Hf2Co2BCN2 (space group P4/nmm) / ML-DFT (r2SCAN) / resistivity ρ at 300 K 31.4 micro-ohm cm
glassy GeO2/Ga2O3-doped Nb2O5 (13.1 mol% GeO2 and 7.5 mol% Ga2O3) / ML-r2SCAN+rVV10 (remark: a learned potential made the glass) / gravimetric density 4.14 g cm⁻³
mullite-type Bi2Al4O9(010)/orthorhombic Y3Ge4(001) / ML-r2SCAN+rVV10 (remark: this method failed a lab check) / work of separation 1.71 J/m2
Si48Ir7Pd (space group Cmcm) / ML-DFT (r2SCAN) / ħω_p 2.08 eV
Ag2Sr2ZrO5 (space group I4mm) / ML-DFT (r2SCAN) / estimated bandgap 0.75 eV
GeTa3Se6 (space group P6_3/mcm) / ML-PBEsol with spin–orbit coupling / resistivity ρ at 300 K 96 micro-ohm cm
HfCoAs (space group Pnma) / ML-DFT (r2SCAN) / bulk modulus 189 GPa
perovskite gadolinium indate / ML-r2SCAN+U / hole mass 1.83 m₀
glassy Te80As12Ge8 / ML-r2SCAN with HSE06's shift (remark: a learned potential made the glass; this method failed a lab check) / estimated optical band gap Eg from the Tauc plot 0.59 eV
LiScNiSi(100) (space group F-43m) / ML-DFT-PBEsol / surface energy per unit area 1.63 J/m2
Sr2CaTeO6 (space group Fm-3m) / ML-DFT (r2SCAN) / estimated bandgap 4.26 eV
Y3SnCrS7(100) (space group P2_1), from the bulk band edges / ML-DFT (r2SCAN) / ionization potential (IP) 4.86 eV
a-ZrO2 with a Hf3Ru metal gate, with 4.5 O/nm² at the interface / ML-DFT (r2SCAN) (remark: a learned potential made the glass) / W_sep (unrelaxed) 4.11 J/m2
monolayer InSe on ZrTe2 / ML-r2SCAN+rVV10 with HSE06 band edges (remark: this method failed a lab check) / n-SBH 0.95 eV
antiperovskite Ti3AlC(100)/tetragonal TiAl(101) / ML-r2SCAN+rVV10 (remark: this method failed a lab check) / work of separation 3.61 J/m2
MgAg6Au5(130) (space group C2/m) / ML-RPBE / RPBE ΔE_ads(*N) 2.06 eV